# ML estimates for real and hypothetical materials (not simulated directly)

Calculations on P63/mmc La(0001) on P21 Te2O5(100) with ML-r2SCAN+rVV10 with HSE06 band edges (remark: this method failed a lab check) yield an electron barrier of 0.3 eV.

Calculations on amorphous bismuth-gallium-tellurium-selenium (27 at.% Bi, 17 at.% Ga, 42 at.% Te and 14 at.% Se) with ML-r2SCAN+rVV10 (remark: a learned potential made the glass) yield a Young's modulus of 24 GPa.

Calculations on Zr2Rh on ZnO(10-10) with ML-r2SCAN with HSE06 band edges (remark: this method failed a lab check) yield an electron barrier of -0.3 eV.

Calculations on BaGa₄Se₃S₄(111) [Cc] (from the bulk band edges) with ML-DFT-HSE06 yield an ionization energy of 6.5 eV.

With ML-r2SCAN+rVV10 with HSE06 band edges, we obtain for V₂O₅(001) with a W(110) overlayer an electron barrier of 0.4 eV.

With ML-DFT-HSE06, we obtain for Ba₇MgGa₁₆Te₂₈S₄ [P-1] a predicted band gap of 1.8 eV.

With an ML model of a dielectric-dependent hybrid with spin–orbit coupling, we obtain for CaZrO3/KTa0.75Nb0.25O3 on LaSc0.5Lu0.5O3(001) (remark: this method failed a lab check) a hole barrier from the first layer into the second of -0.5 eV.

With ML-r2SCAN with HSE06 band edges, we obtain for Al on Mg's site in Ba2MgGa2P4 [C2/m] (in the growth that favours it most) (remark: further charges may be stable) a formation energy with Fermi level in mid gap of 0.5 eV.

Calculations on FeGa₂Te₄ [Pmn2₁] with ML-DFT-r2SCAN yield a predicted band gap of 0.5 eV.

Calculations on a crystalline Al₃V gate electrode on amorphous HfSiO₄, interfacial oxygen 7 nm⁻² with ML-DFT-r2SCAN (remark: a learned potential made the glass) yield a unrelaxed work of separation of 1.6 J/m².

Calculations on TaNb₃Mo₂As₂C₆ [R-3m] with ML-DFT-r2SCAN yield a bulk modulus of 255 GPa.

With ML-DFT-r2SCAN, we obtain for LaInO₂ [R-3m] a static permittivity of 30.

Calculations on a-Ga₁₈.₈Y₁₈.₄Al₂.₈O₆₀ with ML-DFT-r2SCAN (remark: a learned potential made the glass) yield a formation energy of -3.0 eV/atom.

With ML-HSE06 with spin–orbit coupling, we obtain for the junction between ZnS₀.₁₈₇₅Se₀.₈₁₂₅ and Al₀.₃₁₂₅Ga₀.₆₈₇₅P, coherently strained to (110)-oriented GaAs (remark: this method failed a lab check) a hole barrier from the first layer into the second of -0.5 eV.

With ML-r2SCAN+rVV10 with HSE06 band edges, we obtain for the monoclinic Sr₂Ru₃O₁₀(110)/cubic PbTe(111) interface (remark: this method failed a lab check) an electron barrier of 0.5 eV.

With ML-r2SCAN+rVV10, we obtain for LaBi2Sb [P4/mmm] a bulk modulus of 62 GPa.

Calculations on a BeSc gate electrode on amorphous HfO₂ with ML-DFT-r2SCAN (remark: a learned potential made the glass; this method failed a lab check) yield an effective work function of 3.3 eV.

With ML-r2SCAN with hybrid band edges, we obtain for the amorphous Lu₀.₈Ga₀.₂O₁.₂₉N₀.₁₄–GaN interface (remark: a learned potential made the glass; this method failed a lab check) an electron barrier of 1.1 eV.

Calculations on the junction between ZnS₀.₃₁₂₅Se₀.₆₈₇₅ and AlAs, coherently strained to (001)-oriented GaAs₀.₉₃₇₅Sb₀.₀₆₂₅ with ML-HSE06 with spin–orbit coupling (remark: this method failed a lab check) yield a hole barrier from the first layer into the second of -0.5 eV.

With ML-r2SCAN+rVV10 with HSE06 band edges, we obtain for the hcp Lu(0001)/cubic Cs₂GeF₆(111) interface (remark: this method failed a lab check) an electron barrier of 0.6 eV.

With ML-r2SCAN+rVV10, we obtain for Ni₆Hf₅Se₁₆(100) [I4/mmm] a surface energy of 0.5 J/m2.

With ML-r2SCAN+rVV10 with HSE06 band edges, we obtain for the cubic YSe(100)/hexagonal AlN(10-10) interface (remark: this method failed a lab check) an electron barrier of 2.1 eV.

Calculations on 1L-WSi₂N₄ on an Au(100) electrode with ML-r2SCAN+rVV10 with HSE06 band edges (remark: this method failed a lab check) yield an electron barrier of 1.5 eV.

Calculations on Li on Zn's site in ZnAlPSe [R3m] with ML-DD-RSH-CAM (remark: further charges may be stable) yield a transition level above valence band (0/-1) of 0.5 eV.